Cr (110)/rutile-structured GeO2 (101) interface by ML-r²SCAN+rVV10 with HSE06 band edges => Schottky barrier Φ_n 0.40 eV
Ir (001)/TiO2-terminated SrTiO3 (001) interface by ML-r²SCAN+rVV10 with HSE06 band edges => Schottky barrier Φ_n 0.69 eV
Sr (111)/KTaO3 (110) interface by ML-r²SCAN+rVV10 with HSE06 band edges => Schottky barrier Φ_n -0.56 eV
Nb(110) on MgCO3(10−14) (calcite structure) by ML-r²SCAN+rVV10 with HSE06 band edges => Schottky barrier Φ_n 2.14 eV
Al (111)/Li2O (110) interface by ML-r²SCAN+rVV10 with HSE06 band edges => Schottky barrier Φ_n 2.56 eV
NiAl (110)/LaPO4 (010) interface by ML-r²SCAN+rVV10 with HSE06 band edges => Schottky barrier Φ_n 3.36 eV
Tl (0001)/BeO (11−20) interface by ML-r²SCAN+rVV10 with HSE06 band edges => Schottky barrier Φ_n 4.36 eV
Pd (001)/GaN (11−20) interface by ML-r²SCAN+rVV10 with HSE06 band edges => Schottky barrier Φ_n 1.63 eV